Machine-learning estimates for known or invented materials.

Ba8Y2In3Rh11 (space group P-6m2) / ML-DFT (r2SCAN) / C13 41 GPa
Bi2PdTiSe6 (space group P-1) / ML-r2SCAN+rVV10 / D(E_F) 0.11 per eV per atom
Na3ZrZn3Si2F21 (space group Cm) / ML-r2SCAN shifted to the HSE06 gap / ideal solar cell efficiency for a 0.5 μm thick absorber with direct absorption only 0 %
La2InGa2 (space group P4/mbm) / ML-DFT (r2SCAN) / ΔH_f (incl. SOC) -0.7 eV atom⁻¹
BaZrFe3SnSb2 (space group Pmma) / ML-DFT (r2SCAN) / imaginary part of the interband dielectric function at 0.5 eV 34
Sr6ZnGaNi (space group P-6m2) / ML-r2SCAN+rVV10 / A_U 0.4
Sr2Pt3AuGa4 (space group P-4m2) / ML-DFT (r2SCAN) / ΔH_f (incl. SOC) -0.8 eV atom⁻¹
Pr4Fe4Se3SO6 (space group Cmcm) / ML-hybrid DFT (HSE06) (remark: 4f levels left out) / estimated minimum direct band gap 2.5 eV
TiCuSiSb (space group Pmmn) / ML-DFT (r2SCAN) / lowest plasmon frequency 18 eV
Sc2(CN2)3 (space group R-3c) / ML-DFT (r2SCAN) / hole-polaron binding energy E_b 293 meV
film of NiAl (110) (Pm-3m) on CdTe (110) (F-43m) / ML-r2SCAN+rVV10 / interface dipole potential 0.7 eV
ScSi on ZnO(000-1) / ML-r2SCAN with HSE06 band edges (remark: this method failed a lab check) / barrier height Φ_Bp 2.6 eV
Sr5VN5 (space group Pbcm) / ML-DFT (r2SCAN) / Debye temperature T_D 372 K
BaYTe2 (space group R-3m) / ML-r2SCAN+rVV10 / cohesive energy of the solid 4.7 eV atom⁻¹
HfAuSb (space group P6_3/mmc) / ML-r2SCAN+rVV10 / real permittivity ε′ at 633 nm 5
LiAlTeO (space group I2_12_12_1) / ML-DFT (r2SCAN) / max. coupling kt² 0.6 %